Estimates for ideal, clean interfaces

{"compound": "I4/mmm Hf3Te2(001) on P213 PdGa(100)", "method": "ML-r2SCAN+rVV10", "work of separation [J/m²]": 0.73}